Approximate values: calculated results with some random noise added.

Within approximate DFT (r2SCAN), the lowest energy found at a separation of 5.45 Å relative to the nearest-neighbor pair (charge state 0) for Ge on Si's site next to Ge on Si's site in diamond cubic Si (Fd-3m) comes to 0.11 eV.
The valence band step from BiOCl to GaS for BiOCl/GaS bilayer (remark: this method failed a lab check: barrier for holes), according to approximate r²SCAN+rVV10 with HSE06 band edges, is about 1.30 eV.
Using approximate hybrid DFT (HSE06), we find that the metastable (+/0) level's depth below the conduction band minimum for hydrogen in an interstitial position (Hᵢ) in baddeleyite (ZrO₂) is 0.48 eV.
Approximate r²SCAN with HSE06 band edges puts the p-type SBH for a BiCu electrode on ZrO₂ (remark: a learned potential made the glass; doubtful) at about 3.5 eV.
In the case of the vacancy-germanium pair (VLa–GeLa) in hexagonal La₂O₃ (remark: the host may rearrange around Ge_La–v_La(0); Ge_La–v_La can rearrange into a lower defect), the (0/2−) level relative to the valence band maximum from approximate PBE0 is 1.3 eV.
Our approximate DFT (r2SCAN) estimate of the three-dimensional diffusion barrier (upper limit) for gold interstitial migration in rhombohedral YOF (+1 charge state) is about 2.42 eV.
The approximate DFT (r2SCAN) data give the solute-vacancy binding energy (positive = attractive) for V_Ni-mediated Re_Ni diffusion in Ni as 0.08 eV.
Turning to Al migration by the interstitial mechanism in Ga2O3 (C2/m, β-phase, charge +3), the approximate hybrid DFT (HSE06) migration barrier Em in the [0 0 1] direction amounts to about 0.67 eV.
For the site-energy difference ΔE (In₀.₅Al₀.₅As interior − InP interior) of substitutional Sc on the Al or In site at the In₀.₅Al₀.₅As/InP(001) heterointerface (sheet concentration of 1.43×10¹⁴ atoms/cm²), approximate DFT (r2SCAN) yields 0.1 eV.
According to approximate DFT (r2SCAN), the diffusion activation energy for V_Ir-mediated Pt_Ir diffusion in Ir equals about 4.36 eV.
For the migration barrier Em in the [0 0 1] direction for gallium interstitial migration in α-quartz GeO₂ (+3 charge state), the approximate hybrid DFT (HSE06) value is 0.5 eV.
System: the vacancy-carbon pair (VN–CB) in h-BN (P6₃/mmc) (remark: C_B–v_N can rearrange into a lower defect); functional: approximate hybrid DFT (HSE06); binding energy for neutral defects (energy released on pairing): about 2.25 eV.
Evaluating the binding energy for (N_O-Nb_Zr)³⁺ from N_O²⁺ + Nb_Zr⁺ (energy released on pairing) for the niobium-nitrogen pair (NbZr–NO) in monoclinic ZrO₂ with approximate PBE0 gives about -0.33 eV.
The entry for hydrogen interstitial migration in tetragonal SnO (+1 charge state) records the approximate hybrid DFT (HSE06) migration barrier in the (0 0 1) plane as about 0.71 eV.
Note that the approximate hybrid DFT (HSE06) migration barrier Em in the [0 0 1] direction for V_Zr-mediated Sc_Zr diffusion in monoclinic ZrO₂ (-5 charge state) (remark: The guest and the vacancy have formal charges of one sign, so they may repel, and be kept together only by the definition) is 2.43 eV.
The approximate r²SCAN (Ansatz, on a learned potential's structure, mesh ang: 32) value of the per-defect segregation energy for the Σ3(111) GB in Mo with a vacancy at its large-volume site, in a 2× supercell is about -2.36 eV.
